Machine-learning estimates, not calculations

ML-estimated HSE06 gives a single B vacancy adjacent to Cu at a site normally held by B in cubic BN a binding energy (positive if they attract) (Cu_B(0) + v_B(0) → Cu_B–v_B(0)) of 1.85 eV.